Surrogate-model predictions

[ML-predicted r2SCAN+rVV10] P4/mmm FePt(001) on Pm-3m Ni3Ge(111): work per unit area to separate the interface into two free surfaces = 3.94 J/m^2
[ML-predicted r2SCAN+rVV10] hexagonal Nb3S4(10-10)/hexagonal lanthanum(0001) stack: work per unit area to separate the interface into two free surfaces = 2.22 J/m^2
[ML-predicted r2SCAN+rVV10] platinum(001)/Ti-terminated Ti2SC(0001) (211 MAX type) (remark: this method has passed no lab check, and failed one on pairs that react): reversible work per unit area to separate the interface into two free surfaces = 6.54 J/m^2
[ML-predicted r2SCAN+rVV10] rhombohedral RbLuSe2(10-14)/cubic zirconia(111) stack: work per unit area to separate the interface into two free surfaces = 0.71 J/m^2
[ML-predicted r2SCAN+rVV10] hexagonal pentatitanium trisilicide (0001)/bcc niobium(111) stack: work per unit area to separate the interface into two free surfaces = 4.07 J/m^2
[ML-predicted r2SCAN+rVV10] palladium(001)/B-terminated rhenium diboride (0001) (rhenium diboride type) (remark: this method has passed no lab check, and failed one on pairs that react): reversible work per unit area to separate the interface into two free surfaces = 3.44 J/m^2
[ML-predicted r2SCAN+rVV10] CsCl-type PrHg(100)/cubic LaRh2(100) stack: work per unit area to separate the interface into two free surfaces = 3.44 J/m^2
[ML-predicted r2SCAN+rVV10] WC-type molybdenum phosphide (10-11)/β-Mo2N(001) stack: work per unit area to separate the interface into two free surfaces = 3.61 J/m^2
[ML-predicted r2SCAN+rVV10] hexagonal tantalum disulfide (0001)/cubic Mo3Ge(100) stack: work per unit area to separate the interface into two free surfaces = 2.19 J/m^2
[ML-predicted r2SCAN+rVV10] hexagonal molybdenum mononitride (10-10)/orthorhombic Sr3As4(110) stack (remark: this method failed a lab check: work of separation): work per unit area to separate the interface into two free surfaces = 1.46 J/m^2
[ML-predicted r2SCAN+rVV10] Cd(0001) on CaF2(111) (fluorite structure) (remark: this method failed a lab check: a work of adhesion's change between two substrates): reversible work per unit area to separate the interface into two free surfaces = 0.33 J/m^2
[ML-predicted r2SCAN+rVV10] I41/amd Sn(101) on R-3m RbTmS2(0001) (remark: this method failed a lab check: work of separation): work per unit area to separate the interface into two free surfaces = 0.3 J/m^2
[ML-predicted r2SCAN+rVV10] platinum(111)/N-terminated tantalum nitride (11−21) (ε-TaN structure) (remark: this method has passed no lab check, and failed one on pairs that react): reversible work per unit area to separate the interface into two free surfaces = 3.3 J/m^2
[ML-predicted r2SCAN+rVV10] hexagonal yttrium diboride (11-20)/cubic Sc3InN(110) stack: work per unit area to separate the interface into two free surfaces = 2.46 J/m^2
[ML-predicted r2SCAN+rVV10] lead(001)/lanthanum scandate (010) (orthorhombic perovskite type) (remark: this method failed a lab check: a work of adhesion's change between two substrates): reversible work per unit area to separate the interface into two free surfaces = 0.97 J/m^2
[ML-predicted r2SCAN+rVV10] cubic TaIr3(111)/L12 trinickel silicide (111) stack: work per unit area to separate the interface into two free surfaces = 4.76 J/m^2